Estimates, from a fitted model

Table. ML-estimated shear modulus [GPa].
SrDy2Ga2S7 (strontium dysprosium gallium sulfide): 27.9
Rb4O7: 8.0
intermetallic Ti0.25Mn0.75: 77
intermetallic TaTiV: 40.0
intermetallic Ta0.6V0.4: 51
Y0.96Ca0.04CrO3 (yttrium calcium chromium oxide): 107
OV2 (#227): 102
Ti3Si0.16Ge0.84C2: 133
EuSeCl: 22.6
Cs2NbCrS5 (cesium niobium chromium sulfide): 13.3
CuGe2 (copper germanide): 39.4
La1.6Ce0.4C3 (lanthanum cerium carbide): 43.8
intermetallic HfAl0.75Pt2.25: 77
NaZnCl3 (sodium zinc chloride): 8.2
barium ozonide: 10.2
Sn2N2S: 59
K2Cd4As4O15: 27.6
Li2CuI2Cl2: 6.8
CaH2S2: 11.6
Cu(IO4)2: 17.0
Na2AgP: 16.3
TaI5: 7.1
TaC0.833Ge0.147: 158
Ca2TiRuO6 (calcium titanium ruthenium oxide): 77